Throughout this document, values are a machine-learned model's estimates of what the named functional would produce, not calculations or measurements. Some random noise has been added.

The E_bind (energy cost of separating the pair) for neutral pair from neutral constituents for an O-site vacancy complexed with a B-on-Cu substitution in cubic Cu2O (#224), according to estimated hybrid DFT (HSE06), is 0.9 eV.
The estimated hybrid DFT (HSE06) data give the binding energy (positive if they attract) (between neutral defects) for Nb on Hf's site next to interstitial Na in monoclinic HfO2 (P21/c) as 0.8 eV.
At the estimated DFT (r2SCAN) level, the interfacial segregation energy for the Ti3Ir (relaxed from COD 1537950)/Si (110) interface with an interstitial molybdenum atom (remark: an idealized interface) is -1.93 eV.
The estimated hybrid DFT (HSE06) result for the association energy (> 0 is attractive) for neutral defects of the Zn(i)–Cr(i) complex in diamond-cubic Ge (Fd-3m) is 1.0 eV.
The entry for Fe on Si's site next to interstitial Hf in Si2N2O (Cmc21) records the estimated hybrid DFT (HSE06) binding energy E_b (neutral defects, energy cost of separating the pair) as about 6.6 eV.
The estimated hybrid DFT (HSE06) value of the neutral-state binding energy for a single niobium adatom and a single zirconium adatom on neighbouring sites in ML MoSe2 is 2.3 eV.
For one zinc atom in an interstitial position at the interface of ZrSi2 on Si (110) (remark: an idealized interface), estimated DFT (r2SCAN) gives the segregation energy (dopant energy at the best interface site minus that inside the semiconductor) as about -2.4 eV.
Question: For a F–Ba defect pair (F$_{Si}$–Ba$_{Si}$) in zinc-blende SiGe (an ordered alloy), what is the binding energy (neutral pair from neutral constituents, energy released on pairing) in estimated hybrid DFT (HSE06)? Answer: about 2.7 eV.
Estimated hybrid DFT (HSE06) | substitutional Cr next to substitutional Zr in Ge | pair binding energy for neutral defects (positive = bound) | about 1.60 eV
Applied to Zn_i-Zr_i in Ge, estimated hybrid DFT (HSE06) gives the E_bind for neutral defects (positive if bound) as 1.0 eV.
Method: estimated DFT (r2SCAN); property: dopant segregation energy (best interface site relative to the semiconductor interior, negative if the interface is preferred); structure: an interstitial oxygen atom sitting between the CoAl (CsCl type) film and the Si (100) surface (remark: an idealized interface); value: about -0.8 eV.
In estimated hybrid DFT (HSE06), the binding energy (positive if they attract) (between neutral defects) associated with a defect pair of Fe at an interstitial site and Mo at an interstitial site in Ge (germanium) is 1.63 eV.
